- K2HfSe3 (#11), Va_Se, Δμ at the growth limit of lowest defect ΔHf: ML-r2SCAN+rVV10 with HSE06 band edges (remark: further charges may be stable) energy of defect formation with the Fermi level at the gap centre 0.26 eV
- cubic VN(100) on an orthorhombic GdAlO3(100) substrate: ML-r2SCAN+rVV10 with HSE06 band edges (remark: this method failed a lab check; 4f levels left out) ΦBn 2.64 eV
- TiW2Mg (#129): ML-DFT-r2SCAN modulus of rigidity 65 GPa
- Cs4GeS4(100) surface (#215): ML-DFT-r2SCAN IP 3.57 eV
- BaLa4Pt5 (P4/mmm): ML-DFT-r2SCAN ΔEf -1.11 eV/atom
- Cu2AlBSe4 (#82), Va_Al: ML-DFT-HSE06 (remark: further charges may be stable) transition level ε(0/-) measured from the VBM 0.30 eV
- Th2B2C3 (C2/m): ML-DFT-r2SCAN bulk modulus B0 159 GPa
- hexagonal Hf3Al3C5(0001) covered by tetragonal YSi2(001): ML-r2SCAN+rVV10 (remark: this method failed a lab check) work of separation per unit area 2.55 J/m²
- Nb4Co3Sn3Pd3 (Pmn21): ML-DFT-r2SCAN modulus of rigidity 60 GPa
- amorphous As37Si28Ge35: ML-r2SCAN with HSE06's shift (remark: a learned potential made the glass; this method failed a lab check) predicted Tauc gap 0.86 eV
- Sc3N (#139), Va_Sc^0, Sc-rich conditions: ML-DFT-r2SCAN formation energy 2.36 eV
- GaAs0.5Sb0.5/In0.4375Al0.5625As0.9375P0.0625 interface grown on GaAs(001): ML-HSE06+SOC (remark: this method failed a lab check) valence-band offset (GaAs0.5Sb0.5 minus In0.4375Al0.5625As0.9375P0.0625) 0.84 eV